## InRu(CO3)F2 (P63)
ML-r2SCAN+U and HSE06 results
largest squared thickness coupling factor: 3.00 %

## Nd3WO9B (P63)
ML-r2SCAN results
largest squared thickness coupling factor: 2.07 %

## MgGe4 (P41212)
ML-r2SCAN results
largest squared thickness coupling factor: 0.04 %

## CuHo3GeS7 (P63)
ML-r2SCAN results
largest squared thickness coupling factor: 22.13 %

## RbAsF4 (P21)
ML-r2SCAN results
largest squared thickness coupling factor: 4.96 %

## BPO3 (R3)
ML-r2SCAN and HSE06 results
largest squared thickness coupling factor: 8.09 %

## Ba2Zr5N8 (Pmn21)
ML-r2SCAN results
largest squared thickness coupling factor: 0.74 %

## Ag4SO4Te (P213)
ML-r2SCAN results
largest squared thickness coupling factor: 0.03 %

## CaSr3Mn4O12 (P-6m2)
ML-r2SCAN+U and HSE06 results
largest squared thickness coupling factor: 0.00 %

## Cr8Fe3MnO16 (P-4m2)
ML-r2SCAN+U and HSE06 results
largest squared thickness coupling factor: 0.01 %

## LiGa4AlTe8 (P-42m)
ML-r2SCAN+rVV10 and r2SCAN results
largest squared thickness coupling factor: 0.14 %

## GdCr3(IrO3)4 (R32)
ML-r2SCAN+U and HSE06 results
largest squared thickness coupling factor: 0.44 %